Values estimated by a neural network (not calculations)

We ran ML-r2SCAN on the mercury tin sulfide HgSnS2 (Pmc21) and found that its hole polaron mass is 0.7 m_e. When La2WO6 (P42/mnm) is calculated with ML-r2SCAN shifted to the HSE06 gap, the refractive index at 589 nm is 2.2.